ML-r2SCAN and r2SCAN+rVV10 gives P3SO2F3 (P-4b2) an electronic dielectric constant of 2.9.
ML-HSE06 + spin-orbit coupling gives the junction between InxGa1−xAs (x = 0.125) and AlAs1−xSbx (x = 0.125), pseudomorphic on GaAs(001) (remark: this method failed a lab check) a barrier height for holes going from In0.125Ga0.875As to AlAs0.875Sb0.125 of 0.3 eV.
ML-r²SCAN predicts that Sr and Mg on each other's sites in SrMgGe (P4/nmm) (charge: 0) has a defect formation energy E_form of a closely spaced antisite pair of 2.5 eV.
ML-r²SCAN predicts that the interface between largely disordered Pb3Ru and amorphous HfO2, interfacial oxygen 2 nm⁻² (remark: a learned potential made the glass) has an unrelaxed work of adhesion of 1.2 J/m^2.